Surrogate-model predictions

Crystal  Theory  Remark  Work of separation [J/m^2]
P4/mbm Mo3B2(201) on Fm-3m HoAs(100)  ML-estimated r²SCAN+rVV10  -  2.2
P-62m TaN(11-20) on C2/m Al2O3(100)  ML-estimated r²SCAN+rVV10  this method failed a lab check: work of separation  1.2
CaZn₂P₂ (0001)/tantalum(V) nitride (001) interface  ML-estimated r²SCAN+rVV10  -  1.4
Fd-3m NdPt2(110) on R-3c Ni3C(10-14)  ML-estimated r²SCAN+rVV10  -  3.6